# Surrogate-model predictions for real and hypothetical materials (not simulated directly)

Ni4PdGa5 (P4/mmm) / ML-r²SCAN / imaginary part of the interband dielectric function at 2 eV: 9.1
CoGaNbRh (F-43m) / ML-r²SCAN / imaginary part of the interband dielectric function at 2 eV: 25.9
Ta6Al5V9Au2 (I-4m2) / ML-r²SCAN / imaginary part of the interband dielectric function at 2 eV: 25.7
HfNi6Ta5 (Cmmm) / ML-r²SCAN / imaginary part of the interband dielectric function at 2 eV: 20.0
S2Sb (R-3m) / ML-r2SCAN+rVV10 / imaginary part of the interband dielectric function at 2 eV: 2.10
AlGaScZn (P4mm) / ML-r²SCAN / imaginary part of the interband dielectric function at 2 eV: 31.0
BeDyRuSi (P2_1/m) / ML-r²SCAN / imaginary part of the interband dielectric function at 2 eV: 16.8
BaLa3Tl4 (P3m1) / ML-r²SCAN / imaginary part of the interband dielectric function at 2 eV: 20.4
MgRuSn2 (P4/mmm) / ML-r²SCAN / imaginary part of the interband dielectric function at 2 eV: 22.4
MgNi6Zn (P-6m2) / ML-r²SCAN / imaginary part of the interband dielectric function at 2 eV: 18.6
S2ScZr (R3m) / ML-r²SCAN / imaginary part of the interband dielectric function at 2 eV: 12.1
Co2MgNi3 (P6_3/mmc) / ML-r²SCAN / imaginary part of the interband dielectric function at 2 eV: 20.6
BiScBO6 (P-31c) / ML-r²SCAN / imaginary part of the interband dielectric function at 2 eV: 0.91
As2ScY (R-3m) / ML-r²SCAN / imaginary part of the interband dielectric function at 2 eV: 12.7
MnNiIr4Ga2 (P4/mmm) / ML-r²SCAN / imaginary part of the interband dielectric function at 2 eV: 23.5
GeMn3Pd12 (P4/mmm) / ML-r²SCAN / imaginary part of the interband dielectric function at 2 eV: 23.5
NTi2ZnZr (P4/mmm) / ML-r²SCAN / imaginary part of the interband dielectric function at 2 eV: 22.2
CCaInY2 (P321) / ML-r²SCAN / imaginary part of the interband dielectric function at 2 eV: 11.6
YCuGa (P213) / ML-r²SCAN / imaginary part of the interband dielectric function at 2 eV: 18.4
Mg2NiSc (Amm2) / ML-r²SCAN / imaginary part of the interband dielectric function at 2 eV: 16.8
Al2NiZr (R-3m) / ML-r²SCAN / imaginary part of the interband dielectric function at 2 eV: 18.5
Al14Au7Cu35MoV9 (P4/nmm) / ML-r²SCAN / imaginary part of the interband dielectric function at 2 eV: 21.7
FeBi3Ir6Pd9Ru2 (C2/m) / ML-r²SCAN / imaginary part of the interband dielectric function at 2 eV: 30.0
BiPZr2 (R3m) / ML-r²SCAN / imaginary part of the interband dielectric function at 2 eV: 19.1
CaSc4Si3 (I4/mcm) / ML-r²SCAN / imaginary part of the interband dielectric function at 2 eV: 17.6
Mo3Nb2Ti2 (C2/m) / ML-r²SCAN / imaginary part of the interband dielectric function at 2 eV: 26.3
Zr2AgC (P63/mmc) / ML-r²SCAN / imaginary part of the interband dielectric function at 2 eV: 10.4
Au4Sc5Zr (P4/mmm) / ML-r²SCAN / imaginary part of the interband dielectric function at 2 eV: 8.2
GeHfMg (P6_3/mmc) / ML-r²SCAN / imaginary part of the interband dielectric function at 2 eV: 20.7
La6Ni16Ge7 (Fm-3m) / ML-r²SCAN / imaginary part of the interband dielectric function at 2 eV: 18.2
Bi2NiSi (P-3m1) / ML-r²SCAN / imaginary part of the interband dielectric function at 2 eV: 23.2
AuBa2Ga4Pt (Amm2) / ML-r²SCAN / imaginary part of the interband dielectric function at 2 eV: 11.7